Predictions of a model fitted to DFT for known or invented materials (not calculations)

tetragonal Hf$_3$Te$_2$(001) on top of hexagonal MoSe$_2$(0001) by ML-r2SCAN+rVV10 (remark: this method failed a lab check) -> work of separation per unit area 0.33 J/m2
orthorhombic CaSO$_4$(001) on top of rhombohedral MoS$_2$(0001) by ML-r2SCAN+rVV10 (remark: this method failed a lab check) -> work of separation per unit area 0.26 J/m2